hexagonal V3GaCoRh6 (P-6, No. 174) by ML-r2SCAN meta-GGA (remark: without LO-TO splitting) -> highest phonon wavenumber at q = 0 (without LO–TO splitting) 269 cm-1